These calculated values have been blurred a little, so none is exact

approximate r2SCAN meta-GGA gives diffusion of the Sn(B)-Va(B) complex in zincblende boron nitride (q = -2) a 3D migration barrier of 4.27 eV.